# Surrogate-model predictions for real and hypothetical materials (not simulated directly)

[ML-r2SCAN] CoIrCuGe (C2/m): bulk elastic modulus = 204 GPa
[ML-r²SCAN+rVV10] Sn₆H₁₂N₂O₆V₂Zn₂(1̄22) surface (P1, #1), from the bulk band edges: VBM depth below vacuum = 4.51 eV
[ML-r²SCAN+rVV10] Na(110) on Al2O3(100) (β-gallia structure) (remark: this method failed a lab check): work of separation (WoS) = 0.30 J/m²
[ML-r²SCAN+rVV10] ML MoSSe (S side down) on an Al(111) electrode: unrelaxed work of adhesion = 0.47 J/m²
[ML-HSE06] K3IBrCl (P21/m): estimated band gap = 5.04 eV
[ML-r2SCAN] ZnBeAlPN4 (Pc), (010) surface: VBM depth below vacuum = 5.60 eV
[ML-r²SCAN+rVV10] RbAgSeCl₆ (P4̄2c, #112): effective mass of electrons = 1.32 m0
[ML-r2SCAN] (Sc,Zr)O_x-inserted amorphous SiO₂/HfO₂ (inserted cations: 50% Sc, 50% Zr) (remark: a learned potential made the glass; this method failed a lab check; the HfO2 is largely crystalline): threshold voltage shift = -0.088 V
[ML-RPBE] Al₅Se₈(100) surface (F4̄3m, #216): hydrogen adsorption energy calculated with the RPBE functional = -0.44 eV
[ML-r²SCAN with HSE06 band edges] HfGe₂ on ZnO(0001) (remark: this method failed a lab check): electron barrier height = -0.90 eV
[ML-r2SCAN] TeF₄(010) surface (Fdd2, #43), from the bulk band edges: VBM depth below vacuum = 9.08 eV
[ML-r²SCAN+rVV10] melt-quenched amorphous Sn₁₈.₅In₉.₄Y₈.₃O₆₃.₇ (remark: a learned potential made the glass): mass density (ρ) = 6.36 g/cm3